Neither calculated nor measured, every value below is a machine-learned model's estimate of what the named method would find. Some random noise has been added.

The ML-estimated HSE06 value of the complex binding energy for neutral pair from neutral constituents (> 0 is attractive) for Vac(O)-Ge(La) in hexagonal lanthana is about 1.55 eV.
For the complex binding energy (isolated defects minus complex) for neutral pair from neutral constituents of the Ta<sub>Si</sub>–Pt<sub>Si</sub> center in Si-I, ML-estimated HSE06 yields 2.3 eV.
The ML-estimated HSE06 data give the association energy (neutral pair from neutral constituents, > 0 is attractive) for Ni on Si's site next to Zr on Si's site in zinc-blende SiGe (F-43m, an ordered alloy) as 1.2 eV.
If you need the pairing energy (> 0 is attractive) for neutral pair from neutral constituents for a vacancy of Si next to interstitial Na in diamond cubic Si (Fd-3m), ML-estimated HSE06 gives about 2.2 eV.
Question: For beryllium at a site normally held by Si at the interface of Si(111) with an overlayer of Mo3Ge (remark: an idealized interface), what is the bulk-to-interface transfer energy (dopant energy at the best interface site minus that in the semiconductor) in ML-estimated r2SCAN? Answer: -2.0 eV.
Checked the ML-estimated r2SCAN+rVV10 impurity-modified work of separation for the Ag(001)-on-PtCoO2(01-12) interface carrying 3.5 atoms of oxygen per square nanometre (remark: this method has passed no lab check, and failed one on pairs that react) and got 1.7 J/m².
ML-estimated r2SCAN | the W(110)/IrO2(100) interface with aluminum at a dose of 1.2e15 cm^-2 (remark: not checked against measurements) | work of separation after relaxation | about 2.31 J/m²
For a pair made of O in an interstitial position and a vacant As site in B3 AlAs, we find the ML-estimated HSE06 binding energy of the complex (energy released on pairing) for neutral defects to be about 4.7 eV.
In the case of Pd(001) on MoO2(100) with a sheet density of 8.5e14 sulfur atoms per cm² trapped beneath the film (remark: not checked against measurements), the work of separation (relaxed, with the impurity staying on whichever surface gives the lower energy) from ML-estimated r2SCAN is 0.84 J/m².
Here the interstitial-to-cluster binding energy for a complex of one vacancy and four As on adjoining lattice sites in α-Ge with interstitial platinum attached (remark: all defects neutral) is given by ML-estimated HSE06 as about 2.63 eV.
Going by ML-estimated r2SCAN, the segregation energy (final minus initial energy as the dopant leaves the semiconductor interior for the best interface site) for the palladium interstitial at the buried interface of NbSi2-covered SiGe(110) (remark: an idealized interface) should be -2.1 eV.
For a layer of Co(0001) on a substrate of Al-terminated Ti2AlN(0001) with 2.9 atoms of chlorine per square nanometre sandwiched between them (remark: not checked against measurements), ML-estimated r2SCAN gives the relaxed adhesion energy (work per area to split the interface, minimized over which surface keeps the impurity) as 1.88 J/m².
The short answer is that the ML-estimated HSE06 Eb (positive = bound) for neutral defects for a vacancy of O next to Ta on Sc's site in cubic Sc2O3 (Ia-3) is -0.8 eV.
With ML-estimated r2SCAN, the relaxed work of separation for the Mg(0001)/Sc2O3(110) interface after the addition of 1.13 ML of oxygen (remark: not checked against measurements) is 1.4 J/m².
The ML-estimated HSE06 number for the complex binding energy (positive if bound) for neutral pair from neutral constituents of Co on Ge's site next to Sc on Ge's site in zinc-blende SiGe (F-43m, an ordered alloy) is 0.6 eV.
